Estimated by a model fitted to DFT

{"formula": "hexagonal CuAlO2(11-20)/monoclinic Mg3P2O8(011) interface", "xc": "surrogate r2SCAN+rVV10", "W_sep [J/m²]": 1.22}
{"formula": "hexagonal Ta3AlC2(0001)/hexagonal HfB2(10-11) interface", "xc": "surrogate r2SCAN+rVV10", "W_sep [J/m²]": 4.69}
{"formula": "cubic CoSi(100)/stannite Cu2CdSnTe4(001) interface", "xc": "surrogate r2SCAN+rVV10", "remark": "this method failed a lab check: work of separation", "W_sep [J/m²]": 1.53}
{"formula": "P6/mmm HfB2(11-20) on Cmc21 Si2N2O(110)", "xc": "surrogate r2SCAN+rVV10", "remark": "this method failed a lab check: work of separation", "W_sep [J/m²]": 2.65}
{"formula": "F-43m InP(111)B on Fm-3m GeTe(111)", "xc": "surrogate r2SCAN+rVV10", "W_sep [J/m²]": 1.07}
{"formula": "antiperovskite Ti3InN(110)/hexagonal MoSe2(0001) interface", "xc": "surrogate r2SCAN+rVV10", "remark": "this method failed a lab check: work of separation", "W_sep [J/m²]": 1.8}
{"formula": "orthorhombic Ru4Si3(001)/cubic BaSnO3(100) interface", "xc": "surrogate r2SCAN+rVV10", "remark": "this method failed a lab check: work of separation", "W_sep [J/m²]": 2.02}
{"formula": "half-Heusler LiAlGe(110)/tetragonal CdSnAs2(110) interface", "xc": "surrogate r2SCAN+rVV10", "W_sep [J/m²]": 1.66}
{"formula": "Au(001) bonded to BaWO4(101) (scheelite type)", "xc": "surrogate r2SCAN+rVV10", "remark": "this method failed a lab check: a work of adhesion's change between two substrates", "W_sep [J/m²]": 0.5}
{"formula": "cubic HfB12(100)/tetragonal FePt(100) interface", "xc": "surrogate r2SCAN+rVV10", "W_sep [J/m²]": 4.66}
{"formula": "Li(110) on ReO3(110) (rhenium trioxide structure)", "xc": "surrogate r2SCAN+rVV10", "remark": "this method has passed no lab check, and failed one on pairs that react", "W_sep [J/m²]": 2.55}
{"formula": "P63/mmc Ti2AlN(0001) on I-42d MgSiAs2(100)", "xc": "surrogate r2SCAN+rVV10", "remark": "this method failed a lab check: work of separation", "W_sep [J/m²]": 3.29}